Surrogate-model predictions

[estimated r2SCAN+rVV10] SrSn(001) with a Cu3Au(100) overlayer: W_sep = 1.87 J m⁻²